Estimated by a model fitted to DFT

1. P-6m2 molybdenum monocarbide (10-10)/P63/mmc technetium(10-10): ML-predicted r2SCAN+rVV10 ideal work of separation 5.4 J/m^2
2. P63/mmc sodium phosphide (0001)/P-6m2 gallium selenide (0001): ML-predicted r2SCAN+rVV10 ideal work of separation 0.3 J/m^2
3. Pm-3m TbHg(110)/Pmmn Ag3Sn(001): ML-predicted r2SCAN+rVV10 ideal work of separation 1.8 J/m^2
4. vanadium(110)/lithium phosphate (010) interface: ML-predicted r2SCAN+rVV10 (remark: this method failed a lab check: a work of adhesion's change between two substrates) ideal work of separation 1 J/m^2
5. Pbcn dimolybdenum carbide (101)/P-3m1 palladium ditelluride (0001): ML-predicted r2SCAN+rVV10 ideal work of separation 2.5 J/m^2
6. Pm-3m MgAu(111)/P63/mmc niobium diselenide (0001): ML-predicted r2SCAN+rVV10 ideal work of separation 1.3 J/m^2
7. Fm-3m dysprosium dihydride (110)/Pm-3m VIr3(111): ML-predicted r2SCAN+rVV10 ideal work of separation 2.9 J/m^2
8. P63/mmc hafnium(10-10)/I4/mcm Cr5B3(112): ML-predicted r2SCAN+rVV10 ideal work of separation 5 J/m^2
9. R-3 Ba2BiSbO6(0001)/Cmcm tantalum(V) nitride (001): ML-predicted r2SCAN+rVV10 ideal work of separation 1.6 J/m^2
10. R-3c LaCuO3(01-12)/Pnnm chromium tetraboride (101): ML-predicted r2SCAN+rVV10 ideal work of separation 5 J/m^2
11. Pm-3m TmIn3(111)/P-6m2 LiPd(0001): ML-predicted r2SCAN+rVV10 ideal work of separation 2.6 J/m^2
12. zirconium(0001)/Ca-terminated calcium zirconate (010) interface: ML-predicted r2SCAN+rVV10 (remark: this method failed a lab check: a work of adhesion's change between two substrates) ideal work of separation 1.7 J/m^2
13. P-43n silver phosphate (110)/F-43m zinc telluride (110): ML-predicted r2SCAN+rVV10 ideal work of separation 0.8 J/m^2
14. P-3m1 CaO2H2(0001)/Fm-3m lithium oxide (111): ML-predicted r2SCAN+rVV10 ideal work of separation 0.5 J/m^2
15. P6/mmm yttrium disilicide (11-20)/I41md niobium arsenide (001): ML-predicted r2SCAN+rVV10 ideal work of separation 3.4 J/m^2
16. Pm-3m TmTl(111) on Im-3m Ta(111): ML-predicted r2SCAN+rVV10 ideal work of separation 2.9 J/m^2
17. Pnma titanium monoboride (101)/Pm-3m barium zirconate (100): ML-predicted r2SCAN+rVV10 (remark: this method failed a lab check: work of separation) ideal work of separation 2.3 J/m^2
18. Imm2 Cu2SnTe3(010)/Fm-3m magnesium silicide (110): ML-predicted r2SCAN+rVV10 (remark: this method failed a lab check: work of separation) ideal work of separation 1.3 J/m^2
19. Fm-3m lanthanum nitride (100)/Fm-3m barium fluoride (111): ML-predicted r2SCAN+rVV10 ideal work of separation 0.7 J/m^2
20. I41/amd yttrium disilicide (103)/C2/m aluminum niobate (001): ML-predicted r2SCAN+rVV10 (remark: this method failed a lab check: work of separation) ideal work of separation 0.5 J/m^2
21. R-3m Bi4Se3(0001)/I41/a barium molybdate (101): ML-predicted r2SCAN+rVV10 (remark: this method failed a lab check: work of separation) ideal work of separation 0.3 J/m^2
22. Pm-3m MgAu(110)/Pbcn bismuth vanadate (010): ML-predicted r2SCAN+rVV10 (remark: this method failed a lab check: work of separation) ideal work of separation 1.1 J/m^2
23. Cc gallium(III) selenide (010)/Cmcm La3TaO7(001): ML-predicted r2SCAN+rVV10 ideal work of separation 1.2 J/m^2
24. Pnma platinum silicide (101)/Fm-3m nickel(111): ML-predicted r2SCAN+rVV10 ideal work of separation 3.7 J/m^2
25. Cmcm titanium disilicide (021)/P42/mnm V8N(100): ML-predicted r2SCAN+rVV10 ideal work of separation 4.6 J/m^2
26. P6/mmm La10Si8O3(10-10)/P4/mmm PdHg(110): ML-predicted r2SCAN+rVV10 ideal work of separation 2 J/m^2
27. Pm-3n W(110) on Fm-3m Co2MnGa(110): ML-predicted r2SCAN+rVV10 ideal work of separation 4.9 J/m^2
28. zinc(0001)/zirconium nitride (001) interface: ML-predicted r2SCAN+rVV10 (remark: this method has passed no lab check, and failed one on pairs that react) ideal work of separation 1.7 J/m^2
29. P4/mmm PdHg(101) on Pm-3m Ti3AlC(111): ML-predicted r2SCAN+rVV10 ideal work of separation 3.2 J/m^2
30. barium(110)/lithium gallate (010) interface: ML-predicted r2SCAN+rVV10 (remark: this method failed a lab check: a work of adhesion's change between two substrates) ideal work of separation 1.7 J/m^2
31. P4/mmm platinum manganese (110)/Pm-3m scandium fluoride (110): ML-predicted r2SCAN+rVV10 (remark: this method failed a lab check: work of separation) ideal work of separation 0.8 J/m^2
32. R-3m RbHoS2(0001)/P-1 Fe3Al2Si3(001): ML-predicted r2SCAN+rVV10 ideal work of separation 0.4 J/m^2